Estimates, from a fitted model

# ML-estimated volume per atom [Å³]; ML-estimated polycrystalline shear modulus [GPa]; ML-estimated melting point T_m [K]; ML-estimated polycrystalline bulk modulus [GPa]; ML-estimated Debye temperature θ_D [kelvins]
Ga0.3Sc1.7O3 (Ia-3) is 11.6, 86, 2407, 190, 662
Ag2BaO2 is 18.5, 21.3, 1410, 67, 202
Ba2Mn2S2OF2 is 18.7, 35.0, 1578, 65, 278
CaHN is 12.4, 31.9, 1089, 52, 471
Co2BAs3O12 is 11.9, 39.8, 1210, 67, 425
Ga3ISe3 is 28, 15.1, 1060, 27, 190
MnH8C3S2O6 is 11.0, 10.6, 541, 23, 307
MgPb(YO3)2 is 12.5, 72, 2027, 150, 436
Ca2La2O2Te3 is 26, 25.9, 1753, 50, 214
cubic Co3Al2(GeO4)3 (Ia-3d, no. 230) is 9.9, 89, 1777, 180, 622
LaSi3Pd2 is 17.7, 62, 1631, 130, 370
Eu2Cd2P3 is 24, 33.4, 1421, 58, 256
Er4Si9Rh13 (Pmmn) is 15.2, 96, 2114, 190, 425
monoclinic BaCoSe2O6 (P21/c, no. 14) is 15.5, 21.7, 1106, 41, 280
SrMg6Cr6Se16 is 21, 28.9, 1381, 58, 261
CaC2N2O2 is 11.3, 30.7, 1059, 59, 454